Approximate values: calculated results with some random noise added.

The approximate r²SCAN (VASP, relaxed) prediction for the electron SBH shift of a-Ti0.62(Si,Ge)0.38/Si0.5Ge0.5 contact sample 1 with interstitial Sb in the film (site 3, neighbors: 3 Ti, 3 Ge, 3 Si) is -0.1 eV.
For B substituting for Ge in plane 3 (site 3, 2 Ge and 2 Si neighbors) at the a-Ti0.50(Si,Ge)0.50/Si0.5Ge0.5 interface, sample 1, the electron SBH shift expected from approximate HSE06 (VASP, unrelaxed) is about 0.75 eV.
Applied to Al for Si in the film (site 1, with 2 Ti and 4 Si as neighbours) at a contact of amorphous Ti0.50Si0.50 on Si, sample 6, approximate r²SCAN (VASP, unrelaxed) gives the electron SBH shift as 0.14 eV.
The approximate r²SCAN (VASP, relaxed) data give the electron SBH shift for P for Si in plane 2 (site 1, with 2 Ge and 2 Si as neighbours) at a contact of amorphous Ti0.50(Si,Ge)0.50 on Si0.5Ge0.5, sample 14 as -0.08 eV.
In the case of P at film void site 3 (neighbors Ti ×1, Si ×4) in a-Ti0.50Si0.50/Si contact stack sample #6, the electron SBH shift from approximate HSE06+SOC is 0.0 eV.
The short answer is that the approximate r²SCAN (VASP, relaxed) electron SBH shift for the gallium dopant replacing silicon at site 1 of atomic plane 5 (coordinated by 4 Si) at the interface between silicon and amorphous Ti0.50Si0.50, sample 7 is 0.83 eV.
Evaluating the electron SBH shift for the Al_Si defect with 2 Ge and 2 Si in its coordination shell at site 3 in plane 2 of the Si0.5Ge0.5/a-Ti0.50(Si,Ge)0.50 junction (wide sample 6) with approximate HSE06+SOC gives about 0.29 eV.
Question: For Si0.5Ge0.5 contacted by an amorphous Ti0.50(Si,Ge)0.50 film containing phosphorus on germanium site 3 (adjacent to 5 Ti, 1 Ge and 1 Si, sample 13), what is the electron SBH shift in approximate HSE06+SOC? Answer: about -0.05 eV.
The short answer is that the approximate HSE06+SOC electron SBH shift for substitutional Se on Si site 4 (2 Ti and 3 Si neighbors) in layer 2 of the a-Ti0.50Si0.50/Si interface (sample 23) is about -0.23 eV.
Next is the phosphorus dopant replacing germanium at site 1 of atomic plane 2 (coordinated by 4 Ge) at the interface between germanium and amorphous Ti0.50Ge0.50, sample 2, where approximate r²SCAN (VASP, relaxed) puts the electron SBH shift at about -0.30 eV.
What does approximate r²SCAN (VASP, relaxed, spin orbit: False) give for the electron SBH shift of In for Si in plane 4 (site 2, with 2 Ge and 2 Si as neighbours) at a contact of amorphous Ni0.50(Si,Ge)0.50 on Si0.5Ge0.5, sample 3? about 0.20 eV.
Based on approximate r²SCAN (VASP, relaxed, k points: 4), the electron SBH shift for B for Si in plane 1 (site 1, with 4 Si as neighbours) at a contact of amorphous Y0.33Si0.67 on Si, sample 4 is estimated at about 0.2 eV.
Within the approximate HSE06 (VASP, unrelaxed) approximation, the electron SBH shift for the Si0.5Ge0.5/amorphous Ti0.50(Si,Ge)0.50 interface (sample 15) with As in place of Si at site 1 of layer 1 (neighboring atoms: 3 Ge and 1 Si) takes the value about -0.65 eV.
